Output of a DFT surrogate for possibly hypothetical materials (not first-principles results).

ScGaO3 [Pnma] by ML-r2SCAN, quasi-harmonic to first order => mean linear thermal expansion coefficient at 300 K from r2SCAN 8.3 ×10⁻⁶ K⁻¹
LiNdO2 [I-42d] by ML-r2SCAN, quasi-harmonic to first order => mean linear thermal expansion coefficient at 300 K from r2SCAN 12.8 ×10⁻⁶ K⁻¹
La3Bi13TeAs4 [P63mc] by ML-r2SCAN, quasi-harmonic to first order => mean linear thermal expansion coefficient at 300 K from r2SCAN 13.1 ×10⁻⁶ K⁻¹
Li7LuH14Se7I7Cl3 [Pc] by ML-r2SCAN+rVV10, quasi-harmonic to first order => mean linear thermal expansion coefficient at 300 K from r2SCAN 29.4 ×10⁻⁶ K⁻¹
BeHgS2 [F-43m] by ML-r²SCAN => average linear thermal expansivity at T = 300 K 8.3 ×10⁻⁶ K⁻¹
CsBa4Si5 [Pmmn] by ML-r²SCAN => average linear thermal expansivity at T = 300 K 17.0 ×10⁻⁶ K⁻¹
CaCd2BeTe4 [I-4] by ML-r2SCAN+rVV10, quasi-harmonic to first order => mean linear thermal expansion coefficient at 300 K from r2SCAN 5.6 ×10⁻⁶ K⁻¹
Y2WN4 [Pnma] by ML-r2SCAN, quasi-harmonic to first order => mean linear thermal expansion coefficient at 300 K from r2SCAN 5.6 ×10⁻⁶ K⁻¹
HfTiNb2Al3 [P-6m2] by ML-r2SCAN, quasi-harmonic to first order => mean linear thermal expansion coefficient at 300 K from r2SCAN 7.5 ×10⁻⁶ K⁻¹
CdMnO2 [I-42d] by ML-r2SCAN+U => average linear thermal expansivity at T = 300 K 2.8 ×10⁻⁶ K⁻¹
YIr6Ge3Si [P-6m2] by ML-r²SCAN => average linear thermal expansivity at T = 300 K 7.6 ×10⁻⁶ K⁻¹
Y2Lu2Ni3Ge5 [Imma] by ML-r²SCAN => average linear thermal expansivity at T = 300 K 12.3 ×10⁻⁶ K⁻¹